ML estimates for known or invented materials

compound & space group & case & functional & remark & result \\
\hline
tetragonal BeP4Si2Zn & I-4 & Ce-for-Zn substitution, growth conditions giving the lowest defect formation energy & ML-r²SCAN with HSE06 band edges & further charges may be stable & formation energy with Fermi level at valence band top (charge +1) 2.17 eV \\
tetragonal Ca2LaO6Ta & I4/m & - & ML-r2SCAN meta-GGA & - & vibrational free energy (100 K) 54.5 meV/atom \\
Bi12TiO20 & I23 & (110) surface & ML-r2SCAN meta-GGA & - & filled surface states above valence top 0.125 eV \\
cubic CoO4V & F-43m & - & ML-r2SCAN meta-GGA & - & electron density of states mass 5.8 m_e \\
cubic ZrRh3(110)/monoclinic Ag2ZnSiO4(010) interface & - & - & ML-r²SCAN+rVV10 with HSE06 band edges & this method failed a lab check & hole barrier 2.06 eV \\
Ta5Nb5Si6Pd6Ru & I4mm & - & ML-r2SCAN meta-GGA & - & lowest plasma frequency 1.69 eV \\
BaCu2O(AsO4) & P212121 & at 300 K & ML-r2SCAN meta-GGA & - & lattice thermal conductivity (c) 1.27 W/(m K) \\
Ag6Ge4Si6As12S & I-43m & - & ML-r2SCAN meta-GGA & - & cohesive energy 3.46 eV/atom \\
P42/mnm TiO2(100) on I-42d CuGaS2(110), fit 2 & - & - & ML-r²SCAN+rVV10 with HSE06 band edges & - & conduction offset (film less substrate) -1.12 eV \\
cubic O24Pb8WZr7 & Pm-3m & - & ML-r2SCAN meta-GGA & - & predicted gap slope with log volume 0.95 eV \\
tetragonal PdRu5V4 & P4/mmm & - & ML-r2SCAN meta-GGA & - & bulk over shear modulus 2.73 \\
tetragonal CoNi4RuW2 & I4/mmm & - & ML-r2SCAN meta-GGA & - & resistivity times mean free path 11.8 ×10⁻¹⁶ Ω m² \\